ML estimates:

Q: What does ML-DFT (r2SCAN) give for HfSiO4 covered by crystalline Ti3HfC4 (remark: a learned potential made the glass; this method failed a lab check)?
A: The effective work function is 4.95 eV.

Q: What does ML-hybrid DFT (HSE06) give for AlAu2F6 (P-1)?
A: The ε∞ is 3.94.

Q: What does ML-BEEF-vdW, on RPBE's structures give for TeTi2Zr (010) (Cmcm, #63)?
A: The O adsorption energy (BEEF-vdW) is -2.59 eV.

Task: estimate the ML-DFT (r2SCAN) result for MoPtRu2Ta2W2 (100) (Cmmm, #65).
Answer: vacuum work function 4.72 eV

Q: What does ML-hybrid DFT (HSE06) give for Ga4MnS5 (Pnnm, #58)?
A: The predicted E_gap is 2.61 eV.

Task: estimate the ML-r2SCANh result for O33Ta12W (C2, #5).
Answer: ε∞ 4.39

Task: estimate the ML-HSE06 on a learned potential's paths result for vacancy-mediated calcium self-diffusion in Bi2CaO4 (Fdd2, #43) (ion charge: 2, path: the easiest).
Answer: Em 1.47 eV

Task: estimate the ML-DFT (r2SCAN) result for the (11-23) surface of Ca2Ta3C6 (P63/mcm).
Answer: γ_surf 1.51 J/m2

Q: What does ML-r2SCAN, quasi-harmonic to first order give for Cu2MnPt (I4/mmm, #139)?
A: The direction-averaged linear expansion coefficient αL(300 K) computed with the r2SCAN functional is 12.7 ×10⁻⁶ K⁻¹.

Q: What does ML-DFT (r2SCAN) give for a neutral O vacancy in Sr9Dy2Nb5Cu6NiO32 (Cmmm) (O-rich)?
A: The defect formation energy is 2.01 eV.

Task: estimate the ML-DFT (r2SCAN) result for Rh3Te4 (C2/m, #12).
Answer: intrinsic resistivity at 300 K 56 μΩ·cm

Task: estimate the ML model of a dielectric-dependent hybrid + SOC result for the β-AlBiO3–β-Al0.5In0.25Ga1.25O3 heterointerface, strained to β-Ga2O3 (010) (remark: this method failed a lab check).
Answer: Ec(second layer) - Ec(first layer) 1.20 eV

Task: estimate the ML-hybrid DFT (HSE06) result for H8La7O32Sc (P21/m, #11).
Answer: predicted E_gap 3.16 eV

Task: estimate the ML-G0W0 with spin-orbit coupling result for Al4Hg2NaSb3Te10 (C2/c, #15).
Answer: predicted E_gap 1.42 eV

Task: estimate the ML-DFT (r2SCAN) result for Fe3GeSn (10-11) (R-3m, #166).
Answer: γ_surf 1.17 J/m2

Task: estimate the ML-HSE06 with spin-orbit coupling result for In5SnSb3S (P1).
Answer: predicted E_gap 0.09 eV